Estimated by a model fitted to DFT

Q: What does ML-predicted r2SCAN+rVV10 give for an orthorhombic ZrSi2(021)/hexagonal Dy(10-11) junction?
A: The work of separation W_sep is 2.9 J/m2.

Task: estimate the ML-predicted r2SCAN+rVV10 result for an orthorhombic WTe2(001)/tetragonal AgGaSe2(103) junction (remark: this method failed a lab check: work of separation).
Answer: work of separation W_sep 0.2 J/m2

Q: What does ML-predicted r2SCAN+rVV10 give for a rhombohedral NaInS2(10-14)/rhombohedral Ba2PCl(01-12) junction?
A: The work of separation W_sep is 0.5 J/m2.

Task: estimate the ML-predicted r2SCAN+rVV10 result for a cubic NbN(100)/hexagonal YB2(10-11) junction.
Answer: work of separation W_sep 2.3 J/m2

Task: estimate the ML-predicted r2SCAN+rVV10 result for a cubic ScAs(100)/tetragonal Cs2HgO2(101) junction (remark: this method failed a lab check: work of separation).
Answer: work of separation W_sep 0.3 J/m2

Task: estimate the ML-predicted r2SCAN+rVV10 result for Cmcm Pd3Te2(010) on Pm-3m TlCl(100) (remark: this method failed a lab check: work of separation).
Answer: work of separation W_sep 0.7 J/m2

Task: estimate the ML-predicted r2SCAN+rVV10 result for Ti(0001) on KBr(110) (rock salt structure) (remark: this method failed a lab check: a work of adhesion's change between two substrates).
Answer: work of separation W_sep 0.7 J/m2

Q: What does ML-predicted r2SCAN+rVV10 give for a cubic PdGa(110)/hexagonal LiPd(10-10) junction?
A: The work of separation W_sep is 3.1 J/m2.

Task: estimate the ML-predicted r2SCAN+rVV10 result for W(110) on BaF2(110) (fluorite structure) (remark: this method failed a lab check: a work of adhesion's change between two substrates).
Answer: work of separation W_sep 0.6 J/m2

Q: What does ML-predicted r2SCAN+rVV10 give for a hexagonal ThNi2(10-10)/tetragonal Bi2O2Se(103) junction (remark: this method failed a lab check: work of separation)?
A: The work of separation W_sep is 2.6 J/m2.

Task: estimate the ML-predicted r2SCAN+rVV10 result for a monoclinic MoTe2(001)/cubic ErMg(110) junction.
Answer: work of separation W_sep 1.7 J/m2

Task: estimate the ML-predicted r2SCAN+rVV10 result for a tetragonal VNi3(112)/orthorhombic TlF(001) junction (remark: this method failed a lab check: work of separation).
Answer: work of separation W_sep 1.1 J/m2

Q: What does ML-predicted r2SCAN+rVV10 give for a cubic InTe(100)/cubic Nb3Sn(110) junction?
A: The work of separation W_sep is 2.6 J/m2.

Q: What does ML-predicted r2SCAN+rVV10 give for a cubic NdB6(111)/cubic ScAl3(100) junction?
A: The work of separation W_sep is 2 J/m2.

Q: What does ML-predicted r2SCAN+rVV10 give for Fm-3m YP(100) on P-3m1 ZrTe2(0001)?
A: The work of separation W_sep is 0.5 J/m2.

Task: estimate the ML-predicted r2SCAN+rVV10 result for a W(110) (Pm-3n)/TiSi2(010) (Cmcm) junction.
Answer: work of separation W_sep 4.8 J/m2

Q: What does ML-predicted r2SCAN+rVV10 give for a cubic La(111)/orthorhombic Cu3Sn(001) junction?
A: The work of separation W_sep is 2.3 J/m2.

Q: What does ML-predicted r2SCAN+rVV10 give for a tetragonal HfH2(101)/cubic Si(111) junction (remark: this method failed a lab check: work of separation)?
A: The work of separation W_sep is 2.4 J/m2.

Task: estimate the ML-predicted r2SCAN+rVV10 result for I4/mmm MoSi2(001) on Fm-3m CaF2(110) (remark: this method failed a lab check: work of separation).
Answer: work of separation W_sep 0.7 J/m2

Task: estimate the ML-predicted r2SCAN+rVV10 result for a cubic MgCu2(111)/cubic ZnTe(111)A junction (remark: this method failed a lab check: work of separation).
Answer: work of separation W_sep 1.3 J/m2

Task: estimate the ML-predicted r2SCAN+rVV10 result for P-3m1 PdTe2(0001) on Pmmn Ag3Sn(100).
Answer: work of separation W_sep 1 J/m2

Task: estimate the ML-predicted r2SCAN+rVV10 result for a tetragonal Pt2Si(100)/hexagonal MoN(10-11) junction.
Answer: work of separation W_sep 3.2 J/m2

Q: What does ML-predicted r2SCAN+rVV10 give for a cubic NdN(100)/trigonal Tm2O2S(01-11) junction?
A: The work of separation W_sep is 1.6 J/m2.

Task: estimate the ML-predicted r2SCAN+rVV10 result for a tetragonal IrO2(110)/tetragonal RuIn3(001) junction (remark: this method failed a lab check: work of separation).
Answer: work of separation W_sep 2.1 J/m2

Task: estimate the ML-predicted r2SCAN+rVV10 result for a hexagonal Zr2InN(0001)/tetragonal TiSb2(112) junction.
Answer: work of separation W_sep 3.4 J/m2

Task: estimate the ML-predicted r2SCAN+rVV10 result for a tetragonal RuO2(110)/tetragonal Zr5Te4(110) junction.
Answer: work of separation W_sep 2.4 J/m2

Task: estimate the ML-predicted r2SCAN+rVV10 result for R32 Ni3Se2(10-11) on Pm-3m LuMg(100).
Answer: work of separation W_sep 2.9 J/m2

Task: estimate the ML-predicted r2SCAN+rVV10 result for R-3m NaScO2(0001) on C2/m BaBiO3(001).
Answer: work of separation W_sep 1.4 J/m2

Task: estimate the ML-predicted r2SCAN+rVV10 result for a tetragonal CrO2(101)/rhombohedral NiCl2(0001) junction (remark: this method failed a lab check: work of separation).
Answer: work of separation W_sep 0.3 J/m2

Q: What does ML-predicted r2SCAN+rVV10 give for a tetragonal Mo5Si3(100)/trigonal PdTe2(0001) junction?
A: The work of separation W_sep is 2.4 J/m2.

Task: estimate the ML-predicted r2SCAN+rVV10 result for Cu3Au(111) on InTaO4(010) (wolframite structure) (remark: this method failed a lab check: a work of adhesion's change between two substrates).
Answer: work of separation W_sep 1.4 J/m2

Q: What does ML-predicted r2SCAN+rVV10 give for a cubic ScAl3(100)/tetragonal Pt2Si(112) junction?
A: The work of separation W_sep is 3.4 J/m2.